* monoclinic Ag2SeF6 (space group C2/m): ML-DFT-r2SCAN me* 1.2 m_0
* monoclinic OsGd4Br4 (space group C2/c): ML-r2SCAN+rVV10 me* 3 m_0
* rhombohedral ZnYPS (space group R-3m): ML-r2SCAN+rVV10 me* 0.5 m_0
* triclinic Bi3ZnCs3HBrO7 (space group P-1): ML-r2SCAN+rVV10 me* 1.2 m_0
* triclinic SrZn2AgF8 (space group P-1): ML-DFT-r2SCAN me* 20 m_0
* triclinic C16H18S2 (space group P-1): ML-r2SCAN+rVV10 me* 3 m_0
* Au3CuS2 (space group P1): ML-DFT-r2SCAN me* 0.4 m_0
* NiZrO3 (space group Pmma): ML-r2SCAN+U me* 1.4 m_0
* cubic CrFrCs2F6 (space group Fm-3m): ML-r2SCAN+U me* 6 m_0
* orthorhombic Bi2La4S9 (space group Pnma): ML-DFT-r2SCAN me* 0.8 m_0
* monoclinic GdRb3Br6 (space group C2): ML-r2SCAN+rVV10 me* 38 m_0
* ZnBe2Se3 (space group F-43c): ML-r2SCAN+rVV10 me* 0.4 m_0
* BaBi(BF4)F6 (space group Pnma): ML-DFT-r2SCAN me* 1.8 m_0
* monoclinic ZnAcKO3 (space group P21/m): ML-DFT-r2SCAN me* 0.5 m_0
* orthorhombic SnNiSr2S5 (space group Cmc21): ML-DFT-r2SCAN me* 0.6 m_0
* Rb2OsO2I4 (space group I4/mmm): ML-r2SCAN+rVV10 me* 1.2 m_0